At the ML-DFT (r2SCAN) level, the (010) surface plane of lithium tin hydride (Li4Sn2H) (No. 65) shows a surface energy of 0.47 J/m2.

At the ML-DFT (r2SCAN) level, the (102) surface of Zr8Pd3Zn (P4/mmm) shows a surface energy of 1.80 J/m2.

According to ML-DFT (r2SCAN), the (010) surface plane of copper calcium molybdenum oxide (Cu2CaMoO6) (No. 14) has a surface energy of 0.80 J/m2.

According to ML-DFT-PBEsol, the (131) surface of Dy3SnC (Cmcm) has a surface energy of 1.25 J/m2.

According to ML-DFT (r2SCAN), the (001) surface plane of calcium lead nitride (Ca2PbN2) (No. 135) has a surface energy of 0.50 J/m2.

At the ML-DFT (r2SCAN) level, intermetallic SrSn(111) (No. 63) shows a surface energy of 0.52 J/m2.

At the ML-DFT (r2SCAN) level, the (010) surface plane of beryllium tantalum oxide (Be2Ta2O7) (No. 36) shows a surface energy of 0.70 J/m2.

At the ML-r²SCAN+rVV10 level, intermetallic Ru3PdIn4(110) (No. 229) shows a surface energy of 1.72 J/m2.

At the ML-DFT (r2SCAN) level, the (20-23) surface plane of magnesium barium nitride (Mg2BaN2) (No. 194) shows a surface energy of 0.75 J/m2.

According to ML-DFT (r2SCAN), intermetallic Pd5Ga3Au4(010) (No. 25) has a surface energy of 1.10 J/m2.

At the ML-DFT (r2SCAN) level, the (110) surface plane of mercury platinum oxide (Hg2Pt2O7) (No. 227) shows a surface energy of 1.37 J/m2.

At the ML-DFT (r2SCAN) level, Sc4Al12GaCo4Sn2(112) (No. 123) shows a surface energy of 1.46 J/m2.

At the ML-DFT (r2SCAN) level, Ba2PuPoO6(110) (No. 12) shows a surface energy of 0.69 J/m2.

At the ML-r²SCAN+rVV10 level, RbNaSiO3(131) (No. 63) shows a surface energy of 0.77 J/m2.

According to ML-r²SCAN+rVV10, intermetallic Co4Pt(01-12) (No. 166) has a surface energy of 2.51 J/m2.

At the ML-DFT (r2SCAN) level, the (10-11) surface plane of platinum bismuth sulfide (Pt2BiS) (No. 166) shows a surface energy of 0.53 J/m2.

At the ML-DFT (r2SCAN) level, the (001) surface of Ti2CoZn2 (I4/mmm) shows a surface energy of 1.45 J/m2.

According to ML-DFT (r2SCAN), the (01-11) surface of LaRhPt2 (R-3m) has a surface energy of 1.60 J/m2.

At the ML-r²SCAN+U level, Li2FeYSi4O12(11-1) (No. 5) shows a surface energy of 1.20 J/m2.

At the ML-DFT (r2SCAN) level, the (210) surface plane of tantalum bismuth oxide (TaBiO4) (No. 88) shows a surface energy of 0.68 J/m2.

According to ML-r²SCAN+rVV10, TlGd(SeO4)2(01-12) (No. 164) has a surface energy of 0.40 J/m2.

According to ML-r²SCAN+rVV10, the (111) surface of NaAgCl4 (P21/c) has a surface energy of 0.22 J/m2.

According to ML-DFT (r2SCAN), the (131) surface plane of barium platinum silicide (Ba3Pt4Si2) (No. 65) has a surface energy of 0.70 J/m2.

According to ML-DFT (r2SCAN), intermetallic Ag3BiZn(001) (No. 8) has a surface energy of 0.54 J/m2.